compound  symmetry  theory  shear modulus [GPa]
B15CaK7O30Y2  R32  ML-r2SCAN  19